Estimated by a model fitted to DFT

Compound  Symmetry  Case  Theory  Result
m-hafnium(IV) oxide  -  copper–selenium complex (Cuᵢ–Se_O)  ML-HSE06  pair binding energy for Fermi level at the host's own trapped hole's level (> 0 is attractive) -3.27 eV
α-quartz GeO2  P3121  C on O's site next to interstitial Na  estimated HSE06  pair binding energy for neutral pair from neutral constituents (> 0 is attractive) 2.29 eV